# Neural-network predictions for possibly hypothetical materials (not calculations)

When CaTcH9 (space group P63/mmc) is calculated with ML-r²SCAN, the effective mass of a hole (m*$_{h}$) is 0.91 m0.
When C$_{6}$H$_{6}$N$_{4}$ (space group P2$_{1}$/c) is calculated with ML-r2SCAN+rVV10, the predicted band gap E$_{g}$ is 3.36 eV.
When Y$_{2}$MnMg$_{2}$Se$_{6}$ (space group C2/m) is calculated with ML-r²SCAN (remark: without LO-TO splitting), the highest phonon wavenumber at q = 0 (without LO–TO splitting) is 258 cm⁻¹.
When the (103) surface plane of CrFe$_{6}$B$_{9}$PdW$_{3}$ (space group Immm) is calculated with ML-r²SCAN, the workfunction is 4.74 eV.
We ran ML-r2SCAN+U on BiRhB$_{2}$O$_{6}$ (space group R-3) and found that its shear modulus of elasticity is 68 GPa.
We ran ML-r²SCAN on the (311) surface plane of ScZn$_{2}$CuS$_{4}$ (space group C2) (from the bulk band edges) and found that its E$_{vac}$ − E$_{VBM}$ is 5.52 eV.
We ran an ML model of the study of a defect (r2SCAN, against HSE06's band edges) on a Cu$_{\mathrm{Ge}}$ center in ZnGeP$_{2}$ (space group I-42d) (remark: further charges may be stable) and found that its formation energy of the defect with the Fermi level at mid-gap, under growth conditions that favour it is 1.41 eV.
We ran ML-HSE06 on an Al$_{\mathrm{Si}}$ center in SrSiN$_{2}$ (space group P2$_{1}$/c) (remark: further charges may be stable) and found that its (0/−) acceptor level above the valence band is 0.40 eV.
When KCaCO$_{3}$Cl (space group P-6m2) is calculated with ML-r²SCAN, the ε$_{s}$ is 6.7.
When amorphous Ge$_{44}$Se$_{21}$S$_{18}$As$_{17}$ is calculated with ML-r2SCAN+rVV10 (remark: a learned potential made the glass), the density is 4.41 g/cm³.
We ran ML-HSE06 on the (100) surface of C20H15ClN2O (space group P-1) (from the bulk band edges) and found that its E$_{vac}$ − E$_{VBM}$ is 5.68 eV.
When C$_{24}$H$_{32}$N$_{10}$NiO$_{10}$ (space group P-1) is calculated with ML-HSE06, the predicted band gap E$_{g}$ is 3.84 eV.